Estimates, from a fitted model

# ML-estimated Debye temperature [K]
Co1.4Fe0.6CrGa 397
SrSe2 232
CoPtVMn 363
MnLu (Pm-3m) 240
WTaVNbRu 338
EuCu2P2 (P-3m1) 298
MgZr 320
CdBaGe2As4 229
Fe6Mo6N 443
Zn2Si 413
V5P0.87B2.13 730
Sn2Ta5Al 280
Co2Ga5 401
Hf0.92Lu0.08 230
Cr23Tm6 352
Ni0.85VTaS4 330